Estimates, from a fitted model

Columns: ML-estimated volume resistivity [μΩ cm]; ML-estimated point of fusion [K]
La2Br2In | 101 1262
ScRu11.7Si1.3 (scandium ruthenium silicide) | 70 2111
KAl10 intermetallic (space group Im-3) | 21.6 937
La0.87Lu0.13As (lanthanum lutetium arsenide) | 292 2188
Mn2Te | 419 1288
Te4Ir2O | 151 1334
Ti6Ni12.8In3.2Si7 (titanium nickel indium silicide) | 119 1562
SbCoRh3 (space group Pm-3m) | 38.7 1522
MgB1.86C0.14 (space group P6/mmm) | 17.7 1965
YbNb3 intermetallic | 54 1718
HoIn1.59S0.41 | 46.7 1510
Ba3PbN | 441 1216
Sc3Sb5Ag6 | 58 1223